Estimated by a model fitted to DFT

Q: What does ML-predicted r2SCAN+rVV10 give for NbO(100) [Pm3̄m] deposited on IrSi(101) [Pnma]?
A: The ideal work of separation is 3.73 J m-2.

Task: estimate the ML-predicted r2SCAN+rVV10 result for CaS(100) [Fm3̄m] deposited on GeTe(110) [Fm3̄m].
Answer: ideal work of separation 0.46 J m-2

Task: estimate the ML-predicted r2SCAN+rVV10 result for ZrN(100) [Fm3̄m] deposited on MoB(001) [I4₁/amd].
Answer: ideal work of separation 3.73 J m-2

Task: estimate the ML-predicted r2SCAN+rVV10 result for Fm-3m ThN(100) on R-3m PtCoO2(0001).
Answer: ideal work of separation 5.3 J m-2